crystal & symmetry & case & method & remark & result \\
\hline
C$_{14}$H$_{14}$N$_{12}$O$_{6}$Zn & P$\bar{1}$ & - & ML-DFT-HSE06 & - & estimated E$_{g}$ 4.16 eV \\
HfY$_{3}$O$_{2}$Sb$_{2}$ & P3m1 & - & ML-DFT-r2SCAN & - & Drude plasma energy ħΩ_p 3.16 eV \\
Pb2NbO2(WO3)2Cl & P21 & O on Cl's site & ML-r2SCAN with HSE06 band edges & further charges may be stable & trap level E$_{t}$ − E$_{v}$ (0/-) 0.66 eV \\
KSrAsBr$_{6}$ & P3m1 & - & ML-r2SCAN+rVV10 & - & average electron effective mass 0.94 m_0 \\
SrMg$_{6}$Hg$_{2}$B$_{2}$S$_{12}$ & P2$_{1}$/m & - & ML-GW (G0W0 from r2SCAN) & - & estimated E$_{g}$ 3.37 eV \\
KNO$_{3}$ & Pnma & - & ML-DFT-HSE06 & - & estimated E$_{g}$ 5.28 eV \\
Mg$_{3}$ZnO$_{4}$ & P4/mmm & nitrogen-for-oxygen substitution (NO), Δμ at the growth limit of lowest defect ΔH$_{f}$ & ML-r2SCAN with HSE06 band edges & further charges may be stable & defect formation energy with E$_{F}$ halfway between the VBM and CBM 2.17 eV \\
amorphous 58ZnO-18.3Al$_{2}$O$_{3}$-23.7ZrO$_{2}$ (mol%) & - & - & ML-DFT-r2SCAN & a learned potential made the glass & ε$_{s}$ 13.7 \\
amorphous HfO$_{2}$ covered by crystalline ReN & - & - & ML-DFT-r2SCAN & a learned potential made the glass; this method failed a lab check & metal gate effective work function 4.56 eV \\
BaGaTaO5 & C2/c & - & ML-DFT-r2SCAN & - & κ$_{L}$ (avg., isotopically pure, 300 K, r2SCAN-BTE) 4.7 W m⁻¹ K⁻¹ \\
GaAlF$_{6}$ & R$\bar{3}$ & magnesium-for-aluminum substitution (MgAl) & ML-DFT-HSE06 & further charges may be stable & trap level E$_{t}$ − E$_{v}$ (0/-) 1.49 eV \\
AgAuTe$_{2}$ & P4/mmm & - & ML-DFT-r2SCAN & - & formation enthalpy 0.00 eV atom⁻¹ \\